Properties predicted by machine learning for real and hypothetical materials (not simulated directly):

Calculations on MgZr<sub>3</sub>O<sub>6</sub> in R3 with ML-r2SCAN+U yield a shear modulus of 78 GPa.
Calculations on a Bi<sub>2</sub>O<sub>2</sub>ICl<sub>2</sub>(1 0 0) slab in P-1 with ML-r2SCAN+rVV10 yield an ionization potential of 6.5 eV.